crystal  symmetry  system  theory  CBM effective mass [m0]
ScMnAsO  C2/c, no. 15  -  ML-DFT-r2SCAN  2.1
Rh2S2IBr  Cm, no. 8  -  ML-r2SCAN+rVV10  0.5
Pb2AlSbO6  Fm-3m, no. 225  -  ML-DFT-r2SCAN  0.27
Cs3KTe2O8  P-3m1, no. 164  -  ML-DFT-r2SCAN  0.6
Li8PuSe6  R-3, no. 148  -  ML-DFT-r2SCAN  14
CaCuSiGe2O8  Pnma  -  ML-HSE06 with spin-orbit coupling where it matters, over all directions  12
C9H18B10  P-1, no. 2  -  ML-r2SCAN+rVV10  11
Sr3Tm4Pb4Se13  Cmc21  -  ML-r2SCAN+rVV10  0.6
K4AuBrCl2  I4/mmm, no. 139  -  ML-r2SCAN+rVV10  0.7
MgTeO4  Pbcn, no. 60  -  ML-DFT-r2SCAN  0.4
YCd4O(BO3)3  Cm, no. 8  -  ML-DFT-r2SCAN  0.4
MnInCrO4  Imma, no. 74  -  ML-r2SCAN+U  0.4
CuTeF9  I4/m, no. 87  -  ML-r2SCAN+rVV10  5
FrMn(HSO4)(SO4)·2H2O  P1  -  ML-r2SCAN+U+rVV10  0.5
Na10Mg3Tl5N3O15  P21/c, no. 14  -  ML-DFT-r2SCAN  0.9
NaCa14Sn2P4N19  Pnma, no. 62  -  ML-DFT-r2SCAN  0.6
ZnNiVO4(OH)  R-3, no. 148  -  ML-DFT-r2SCAN  8
calcium hexafluoroarsenate  P1, no. 1  -  ML-r2SCAN+rVV10  1.0
P8S8Br3Cl21  P-6, no. 174  -  ML-r2SCAN+rVV10  6
Cs4Rb2ZrTiO8  P-1, no. 2  -  ML-r2SCAN+U  1.8
CoW3Se2S6  Cmce, no. 64  -  ML-r2SCAN+rVV10  2.4
BeAl2Cu2Te3S2  C2  -  ML-r2SCAN, without spin-orbit coupling, over all directions  0.4
Ag2Hg7Sb8Br6  P4/mmm, no. 123  -  ML-DFT-r2SCAN  0.23
GaBrF2  P4/ncc, no. 130  -  ML-DFT-r2SCAN  0.4
LuCoGeO5  P-1, no. 2  -  ML-DFT-r2SCAN  7
sodium octahydridotriborate  Pmmn, no. 59  -  ML-r2SCAN+rVV10  1.0
Sc2Te2Se  Pbcn, no. 60  -  ML-r2SCAN+rVV10  0.8
Al3W3Sb4Te10  R3m, no. 160  carriers: electrons  ML-HSE06 with spin-orbit coupling where it matters, over all directions  0.5
Bi3AsS6  Cmc21, no. 36  -  ML-r2SCAN+rVV10  0.7
CaMn2F6  P-31m  -  ML-r2SCAN+U  0.6
Y2Tm2N2O3  P-1, no. 2  -  ML-r2SCAN+rVV10  0.6
scandium sesquitelluride  R-3m, no. 166  -  ML-HSE06+SOC  0.6